Estimates for ideal, clean interfaces

When ScRh3(110)/LaRu2(100) is calculated with surrogate r²SCAN+rVV10, the work of separation (WoS) is 4.01 J/m^2.

When NdSF(001)/AlInP2(112) [zincblende (110)] is calculated with surrogate r²SCAN+rVV10, the work of separation (WoS) is 0.6 J/m^2.